A fitted model's guesses for real and hypothetical materials.

ML-r2SCAN run on HfSc3Tl3S8 (P-1) finished: hole effective mass mh* = 0.47 m_e
ML-r2SCAN+rVV10 run on AgCsSe4 (C2) finished: hole effective mass mh* = 1.27 m_e